In0.8125Ga0.1875As/In0.3125Al0.6875As on In0.625Al0.375As(001)
functional: ML-HSE06 + spin-orbit coupling
remark: this method failed a lab check
VBO (In0.8125Ga0.1875As − In0.3125Al0.6875As): 0.30 eV

In0.5Al0.0625Ga0.4375As/MgSeTe (Te fraction 0.3125) heterojunction on Al0.625Ga0.375Sb(001)
functional: ML-HSE06 + spin-orbit coupling
remark: this method failed a lab check
VBO (In0.5Al0.0625Ga0.4375As − MgSe0.6875Te0.3125): 1.23 eV

Ge0.875Sn0.125/Si0.75Ge0.21875Sn0.03125 on Si0.25Ge0.75(001)
functional: ML-HSE06 + spin-orbit coupling
remark: this method failed a lab check
VBO (Ge0.875Sn0.125 − Si0.75Ge0.21875Sn0.03125): 0.78 eV

ZnCdS (Zn fraction 0.3125)/Zn0.875Mg0.125S0.125Se0.875 heterojunction on Ge(110)
functional: ML-HSE06 + spin-orbit coupling
remark: this method failed a lab check
VBO (Zn0.3125Cd0.6875S − Zn0.875Mg0.125S0.125Se0.875): -0.41 eV